## CdAlSbTe (Pmm2)
ML-DFT-r2SCAN results
hole effective mass: 0.33 m₀

## PbLu<sub>2</sub>S<sub>4</sub> (Pnma)
ML-DFT-r2SCAN results
hole effective mass: 1.32 m₀

## MgIn2TcO6 (R3)
ML-r2SCAN, averaged at 300 K, over all directions results
mean hole effective mass m<sub>h</sub>*: 4.9 m₀

## N<sub>10</sub>H<sub>6</sub>Br<sub>2</sub> (Pnma)
ML-r2SCAN+rVV10 results
hole effective mass: 5.8 m₀

## BaLaZnRuO6 (I-4)
ML-DFT-r2SCAN results
hole effective mass: 4.0 m₀

## ordered K<sub>0.5</sub>Na<sub>0.5</sub>BaLaO<sub>3</sub> (C2/m)
ML-DFT-r2SCAN results
hole effective mass: 3.19 m₀

## C<sub>13</sub>H<sub>18</sub>N<sub>4</sub>Ga<sub>2</sub> (P-1)
ML-r2SCAN+rVV10 results
hole effective mass: 7.5 m₀

## C<sub>16</sub>H<sub>10</sub>ClCuN<sub>5</sub>O (P-1)
ML-r2SCAN+rVV10 results
hole effective mass: 12.2 m₀

## Cs2Ag2NpSe4 (R3m)
ML-DFT-r2SCAN results
hole effective mass: 1.08 m₀

## LiCaCoF<sub>6</sub> (Imma)
ML-DFT-r2SCAN results
hole effective mass: 14.5 m₀

## C<sub>10</sub>H<sub>8</sub>O<sub>2</sub> (P2<sub>1</sub>)
ML-r2SCAN+rVV10 results
hole effective mass: 5.3 m₀

## Sc6Ti3WO18 (P1)
ML-DFT-r2SCAN results
hole effective mass: 5.4 m₀

## Ca<sub>6</sub>SbP<sub>2</sub>N (R-3)
ML-r2SCAN+rVV10 results
hole effective mass: 0.79 m₀

## C<sub>3</sub>H<sub>10</sub>N<sub>2</sub>TeZn (Pbcm)
ML-r2SCAN+rVV10 results
hole effective mass: 2.07 m₀

## Cs<sub>2</sub>Rb<sub>6</sub>Sn<sub>4</sub>S<sub>3</sub>O<sub>9</sub> (C2/m)
ML-r2SCAN+rVV10 results
hole effective mass: 8.1 m₀

## Ge16H12CdCl2N4O2 (C2/c)
ML-r2SCAN+rVV10 results
hole effective mass: 1.86 m₀

## Ca4CdS5 (R3m)
ML-DFT-r2SCAN results
hole effective mass: 2.17 m₀

## TaSbO<sub>4</sub> (I4<sub>1</sub>/amd)
ML-r2SCAN+rVV10 results
hole effective mass: 1.08 m₀

## MoSi2O6 (C2/c)
ML-r2SCAN+U results
hole effective mass: 5.6 m₀

## Mg<sub>2</sub>(SO<sub>4</sub>)S (P2<sub>1</sub>/c)
ML-r2SCAN+rVV10 results
hole effective mass: 2.78 m₀

## Ba<sub>2</sub>SrNbCrO<sub>7</sub> (R-3m)
ML-DFT-r2SCAN results
hole effective mass: 5.9 m₀

## RaSrMgP<sub>2</sub> (Cmc2<sub>1</sub>)
ML-DFT-r2SCAN results
hole effective mass: 0.69 m₀

## Zn2PdO4 (Pbam)
ML-DFT-r2SCAN results
hole effective mass: 1.96 m₀

## CsSb(AsO<sub>4</sub>)<sub>2</sub> (P-3m1)
ML-DFT-r2SCAN results
hole effective mass: 4.5 m₀

## Li<sub>2</sub>SiTeO<sub>6</sub> (R3)
ML-DFT-r2SCAN results
hole effective mass: 6.7 m₀

## Ce2N2Po (I4/mmm)
ML-DFT-r2SCAN results
hole effective mass: 0.77 m₀

## K2Na2P21I (Amm2)
ML-r2SCAN+rVV10 results
hole effective mass: 1.65 m₀

## K<sub>2</sub>Pt(IO<sub>3</sub>)<sub>6</sub> (R-3)
ML-DFT-r2SCAN results
hole effective mass: 8.1 m₀

## Cs<sub>2</sub>USrBr<sub>5</sub> (I4mm)
ML-r2SCAN+U results
hole effective mass: 5.5 m₀

## HfNbAl<sub>6</sub>O<sub>16</sub> (P-1)
ML-r2SCAN+U results
hole effective mass: 4.4 m₀

## YZnO<sub>2</sub>F (R3m)
ML-DFT-r2SCAN results
hole effective mass: 2.09 m₀

## TmVO<sub>3</sub> (Pnma)
ML-r2SCAN+rVV10 results
hole effective mass: 6.4 m₀